ML-r2SCAN gives amorphous Si84Mg9Co7 (remark: a learned potential made the glass) a density of 3.52 g/cm³.
ML-r2SCAN+rVV10 with HSE06 band edges gives tin(100)/monolayer platinum diselenide (remark: this method failed a lab check) an electron barrier of 0.71 eV.
ML-r2SCAN, quasi-harmonic to first order predicts that Sc3Hf5N8 (R-3m) has a mean linear thermal expansion at 300 K by r2SCAN of 6.7 10⁻⁶/K.
ML-r2SCAN gives the YCe$_{3}$N$_{4}$ (10$\bar{1}$2) surface (P6$_{3}$/mmc) a surface energy of 1.34 J/m².
ML-r2SCAN gives the Mo$_{3}$O$_{8}$ (100) surface (C2/m) an adsorption energy of H by r2SCAN of -0.12 eV.
ML-r2SCAN+rVV10 predicts that melt-quenched amorphous Zn$_{0.72}$Ge$_{0.26}$Sn$_{0.02}$O$_{1.28}$ (remark: a learned potential made the glass) has a formation energy of -1.64 eV/atom.
ML-r2SCAN+rVV10 predicts that the TlScMo$_{2}$O$_{8}$ (10$\bar{1}$3) surface (P$\bar{3}$m1) has a surface energy of 0.45 J/m².
an ML model of a learned potential predicts that melt-quenched amorphous S$_{47}$Sb$_{11}$Se$_{9}$Si$_{33}$ has a density of 2.33 g/cm³.
ML-r2SCAN with HSE06's shift predicts that melt-quenched amorphous Sn$_{0.74}$Mg$_{0.23}$Zr$_{0.03}$O$_{1.77}$ (remark: a learned potential made the glass; this method failed a lab check) has an estimated Tauc gap of 2.63 eV.
ML-r2SCAN gives the amorphous alumina/crystalline HfTiC$_{2}$ interface (remark: a learned potential made the glass; this method failed a lab check) an effective work function of 4.62 eV.
ML-r2SCAN+rVV10 predicts that melt-quenched amorphous Ge$_{0.53}$Ba$_{0.27}$Sn$_{0.2}$O$_{1.73}$ (remark: a learned potential made the glass) has a formation energy of -2.09 eV/atom.
ML-r2SCAN+rVV10 gives the ordered In$_{0.5}$Al$_{0.5}$Se (101) surface (C2/c) an ionization potential of 5.19 eV.